Estimates, from a fitted model

For each compound: ML-estimated band-gap energy [electron volts]; ML-estimated volume per atom [Å³ per atom]
Ba<sub>3</sub>V<sub>2</sub>Te<sub>4</sub>O<sub>16</sub> is 3.05 16.5
AgH5C5N3BrO3 is 2.99 12.1
Nb<sub>3</sub>Ca<sub>2</sub>NaO<sub>10</sub> is 3.66 12.8
Ag<sub>0.08</sub>Pb<sub>0.92</sub>Se is 0.34 28
Cu<sub>0.3</sub>Fe<sub>0.7</sub>O is 1.22 10.9
In3Se6Tb is 1.00 26
Ag<sub>6</sub>AsS<sub>5</sub>Cl is 1.48 21
La4Fe(AsS5)2 is 1.33 23